Predictions of a model fitted to DFT for possibly hypothetical materials

ML-DFT-r2SCAN run on Rb₂BaC₂O₆ in #166 finished: electron mass (in the ab plane) = 0.60 m_e
ML-DFT-r2SCAN run on CuLa₁₂Se₈O₇ in #87 finished: elastic constant (C44) = 25.7 GPa
ML-DFT-r2SCAN run on Sc5Ga2In in I4/mcm finished: Debye temperature = 376 K
ML-r²SCAN+rVV10 with HSE06 band edges run on TaB₂(0001) [P6/mmm] on top of Sr₃GeO(010) [Pnma], lattice match 3 (remark: this method failed a lab check) finished: hole barrier = -0.32 eV